Surrogate-model predictions

ML-estimated r2SCAN+rVV10 gives CuAu(101) on B-terminated AlB2(0001) (remark: this method has passed no lab check, and failed one on pairs that react) a work of interfacial separation per unit area of 2.4 J/m².
ML-estimated r2SCAN+rVV10 predicts that orthorhombic LaCrO3(100) deposited on rhombohedral PrAlO3(10-14) has an interface separation energy of 3.1 J/m².
ML-estimated r2SCAN+rVV10 predicts that P6/mmm SrAg5(0001) on P63/mmc Zr(10-11) has an interface separation energy of 2.7 J/m².
ML-estimated r2SCAN+rVV10 gives Sr(111) on OsB2(110) (remark: this method has passed no lab check, and failed one on pairs that react) a work of interfacial separation per unit area of 2.2 J/m².
ML-estimated r2SCAN+rVV10 predicts that tetragonal NbPd3(112) deposited on tetragonal CoPt(100) has an interface separation energy of 4 J/m².
ML-estimated r2SCAN+rVV10 predicts that Sr(111) on VN(110) (rock salt structure) (remark: this method has passed no lab check, and failed one on pairs that react) has a work of interfacial separation per unit area of 2.3 J/m².
ML-estimated r2SCAN+rVV10 predicts that P63/mmc Ho(0001) on C2/m TaTe2(20-1) has an interface separation energy of 2 J/m².
ML-estimated r2SCAN+rVV10 gives Pnma PdSi(011) on P63/mmc WB2(0001) an interface separation energy of 4 J/m².
ML-estimated r2SCAN+rVV10 predicts that hexagonal Sr(0001) deposited on rhombohedral Ga2O3(0001) (remark: this method failed a lab check: work of separation) has an interface separation energy of 2.5 J/m².
ML-estimated r2SCAN+rVV10 gives tetragonal Nb5Se4(100) deposited on trigonal PdTe2(0001) an interface separation energy of 0.4 J/m².
ML-estimated r2SCAN+rVV10 predicts that cubic HoTl(110) deposited on trigonal Ta2N(10-10) has an interface separation energy of 3.1 J/m².
ML-estimated r2SCAN+rVV10 predicts that tetragonal Cr5B3(101) deposited on hexagonal Hf5Si3(10-10) has an interface separation energy of 4.9 J/m².
ML-estimated r2SCAN+rVV10 predicts that orthorhombic SrSn(111) deposited on hexagonal MoP(10-11) has an interface separation energy of 1.9 J/m².
ML-estimated r2SCAN+rVV10 predicts that Pmn21 AgCd2GaS4(100) on P213 RuSi(110) has an interface separation energy of 1.4 J/m².
ML-estimated r2SCAN+rVV10 predicts that orthorhombic ScSi(010) deposited on monoclinic Zn2V2O7(111) (remark: this method failed a lab check: work of separation) has an interface separation energy of 2 J/m².
ML-estimated r2SCAN+rVV10 gives cubic SrTl(110) deposited on trigonal Nd2O2Se(0001) (remark: this method failed a lab check: work of separation) an interface separation energy of 0.8 J/m².
ML-estimated r2SCAN+rVV10 gives tetragonal SrGa4(101) deposited on hexagonal Nb2AlC(0001) an interface separation energy of 3.5 J/m².
ML-estimated r2SCAN+rVV10 gives Fm-3m Ag(110) on Cmcm V2B3(111) an interface separation energy of 2.3 J/m².
ML-estimated r2SCAN+rVV10 gives Pm-3m LaPb3(111) on Fm-3m Rb2PbCl6(111) (remark: this method failed a lab check: work of separation) an interface separation energy of 1.6 J/m².
ML-estimated r2SCAN+rVV10 gives hexagonal Hf2S(0001) deposited on rhombohedral Ni3S2(21-31) an interface separation energy of 3.7 J/m².
ML-estimated r2SCAN+rVV10 predicts that P6/mmm TaB2(10-11) on R-3m KErTe2(0001) (remark: this method failed a lab check: work of separation) has an interface separation energy of 0.3 J/m².
ML-estimated r2SCAN+rVV10 gives cubic HoTl(100) deposited on monoclinic Hf2Te(001) an interface separation energy of 1.9 J/m².
ML-estimated r2SCAN+rVV10 gives tetragonal Ba3In2O6(001) deposited on cubic ScPdSb(100) an interface separation energy of 0.8 J/m².
ML-estimated r2SCAN+rVV10 gives monoclinic NbAs2(001) deposited on cubic GaAs(110) (remark: this method failed a lab check: work of separation) an interface separation energy of 1.7 J/m².
ML-estimated r2SCAN+rVV10 gives hexagonal Pt2B(0001) deposited on tetragonal V3B2(100) an interface separation energy of 4.5 J/m².
ML-estimated r2SCAN+rVV10 gives I4/mcm Zr2Si(101) on P6/mmm LaZn5(10-10) an interface separation energy of 2.9 J/m².
ML-estimated r2SCAN+rVV10 gives orthorhombic IrSi(011) deposited on rhombohedral CaCN2(01-12) (remark: this method failed a lab check: work of separation) an interface separation energy of 1.5 J/m².
ML-estimated r2SCAN+rVV10 gives tetragonal TaO2(100) deposited on monoclinic MoO2(010) an interface separation energy of 3.1 J/m².
ML-estimated r2SCAN+rVV10 predicts that cubic Co2FeSi(111) deposited on cubic Ti3InN(111) has an interface separation energy of 4.5 J/m².
ML-estimated r2SCAN+rVV10 gives cubic Pd(110) deposited on cubic TlBr(110) (remark: this method failed a lab check: work of separation) an interface separation energy of 1.5 J/m².
ML-estimated r2SCAN+rVV10 predicts that tetragonal Nb3B2(110) deposited on orthorhombic Ag3Sn(001) has an interface separation energy of 3 J/m².
ML-estimated r2SCAN+rVV10 predicts that cubic Pt(100) deposited on orthorhombic NbB(111) has an interface separation energy of 5.7 J/m².